Approximate values from a learned model (not first-principles results):

With ML-r2SCAN meta-GGA, we obtain for Nb3Fe on amorphous ZrO2 with 7 O/nm² between them (remark: a learned potential made the glass) a unrelaxed work of separation of 3.02 J/m².

With ML-r2SCAN meta-GGA, we obtain for a Ru3Tl/a-HfO2 gate stack (remark: a learned potential made the glass) a unrelaxed work of separation of 0.58 J/m².

With ML-r2SCAN meta-GGA, we obtain for a BaZr/a-ZrO2 gate stack (remark: a learned potential made the glass) a unrelaxed work of separation of 2.87 J/m².

Calculations on a largely disordered CoY/a-HfO2 gate stack, with 7 O/nm² at the interface with ML-r2SCAN meta-GGA (remark: a learned potential made the glass) yield a unrelaxed work of separation of 3.56 J/m².

With ML-r2SCAN meta-GGA, we obtain for a crystalline V3IrC4/a-Al2O3 gate stack (remark: a learned potential made the glass) a unrelaxed work of separation of 0.92 J/m².

Calculations on Zr3Bi on amorphous Al2O3 with 7 O/nm² between them with ML-r2SCAN meta-GGA (remark: a learned potential made the glass) yield a unrelaxed work of separation of 2.45 J/m².

With ML-r2SCAN meta-GGA, we obtain for a CdNi/a-ZrO2 gate stack (remark: a learned potential made the glass) a unrelaxed work of separation of 0.67 J/m².

With ML-r2SCAN meta-GGA, we obtain for a crystalline AlOs/a-HfO2 gate stack (remark: a learned potential made the glass) a unrelaxed work of separation of 2.73 J/m².